Estimates for ideal, clean interfaces

Sn(100) on PbF2(111) (fluorite structure) by estimated r²SCAN+rVV10 (remark: this method failed a lab check: a work of adhesion's change between two substrates) -> ideal work of separation (W_sep) 0.44 J/m²
Li2AgSb(110)/CaIr2P2(10-10) by estimated r²SCAN+rVV10 -> separation work 1.46 J/m²
AcH2(111)/FeNi3(111) by estimated r²SCAN+rVV10 -> separation work 2.41 J/m²
Os(0001)/W2C(101) by estimated r²SCAN+rVV10 -> separation work 4.92 J/m²
HoTl(111)/HfPdSn(100) by estimated r²SCAN+rVV10 (remark: this method failed a lab check: work of separation) -> separation work 2.4 J/m²
Ti5Si3(0001)/ThN(111) by estimated r²SCAN+rVV10 -> separation work 2.93 J/m²
Cr(110) on WO2(100) (tugarinovite structure) by estimated r²SCAN+rVV10 (remark: this method has passed no lab check, and failed one on pairs that react) -> ideal work of separation (W_sep) 2.91 J/m²
Co2MnAl(111)/MgO2H2(0001) by estimated r²SCAN+rVV10 (remark: this method failed a lab check: work of separation) -> separation work 0.62 J/m²
Ta4N5(100)/hexagonal CdS(0001)A by estimated r²SCAN+rVV10 (remark: this method failed a lab check: work of separation) -> separation work 1.95 J/m²
Nd2O3(0001)/MgPSe3(0001) by estimated r²SCAN+rVV10 -> separation work 0.37 J/m²
Ti3InN(110)/CsAu(110) by estimated r²SCAN+rVV10 (remark: this method failed a lab check: work of separation) -> separation work 1.59 J/m²
NbGa3(001)/CuS2(100) by estimated r²SCAN+rVV10 -> separation work 1.61 J/m²